Na3VSe4 [Pnma], Tb on Na's site / an ML model of the study of a defect (r2SCAN+rVV10, against HSE06's band edges, with one trapped carrier's self-interaction removed) (remark: further charges may be stable) / ΔEf of the defect at midgap under optimal growth conditions for its formation 0.97 eV
monoclinic PbKPS₄ [P2₁/c, #14], vacant sulfur site, in the growth that favours it most / ML-r2SCAN with HSE06 band edges (remark: further charges may be stable) / ΔHf (EF = E_VBM + Eg/2) 0.79 eV
tetragonal CuPS₃ [P4₂/mnm, #136], phosphorus-site oxygen / an ML model of the study of a defect (r2SCAN+rVV10, against HSE06's band edges) (remark: further charges may be stable) / ΔEf of the defect at midgap under optimal growth conditions for its formation 2.27 eV
monoclinic V₂O₉Se₂ [P2₁/c, #14], vanadium-site iridium, in the growth that favours it most / ML-r2SCAN+rVV10 with HSE06 band edges (remark: further charges may be stable) / ΔHf (EF = E_VBM + Eg/2) 1.68 eV
monoclinic PaK₂F₇ [C2/c, #15], interstitial nitrogen, in the growth that favours it most / ML-r2SCAN with HSE06 band edges (remark: further charges may be stable) / ΔHf (EF = E_VBM + Eg/2) 4.62 eV
Zn2SeS [R3m], N on S's site, in the growth that favours it most / ML-r2SCAN with HSE06 band edges (remark: further charges may be stable) / ΔHf (EF = E_VBM + Eg/2) 1.51 eV
monoclinic TiLi₁₁P₅ [Cm, #8], vacant lithium site, in the growth that favours it most / ML-r2SCAN+rVV10 with HSE06 band edges (remark: further charges may be stable) / ΔHf (EF = E_VBM + Eg/2) 0.43 eV
triclinic RhSi₁₅H₁₄ [P1, #1], rhodium-site vanadium / an ML model of the study of a defect (r2SCAN+rVV10, against HSE06's band edges) (remark: further charges may be stable) / ΔEf of the defect at midgap under optimal growth conditions for its formation 1.21 eV
hexagonal Cd₃MgI₈ [P6₃mc, #186], cadmium-site zinc / an ML model of the study of a defect (r2SCAN+rVV10, against HSE06's band edges, with one trapped carrier's self-interaction removed) (remark: further charges may be stable) / ΔEf of the defect at midgap under optimal growth conditions for its formation 0.34 eV
monoclinic Al₂InSb₃ [Cc, #9], indium-site tantalum, in the growth that favours it most / ML-r2SCAN+rVV10 with HSE06 band edges (remark: further charges may be stable) / ΔHf (EF = E_VBM + Eg/2) 2.59 eV
Y3AlO6 [R-3], interstitial Al, in the growth that favours it most / ML-r2SCAN with HSE06 band edges (remark: further charges may be stable) / ΔHf (EF = E_VBM + Eg/2) 0.70 eV
NaSr3SiS3 [P-1], Sr vacancy, in the growth that favours it most / ML-r2SCAN with HSE06 band edges (remark: further charges may be stable) / ΔHf (EF = E_VBM + Eg/2) 1.95 eV